Estimated by a model fitted to DFT

crystal; case; method; binding energy (positive if they attract) (Ta_Hf(-1) + Li_i(+1) → Ta_Hf–Li_i(0)) [eV]
monoclinic HfO2; Ta_Hf substitution paired with an extra, interstitial Li atom; ML-estimated HSE06; 0.57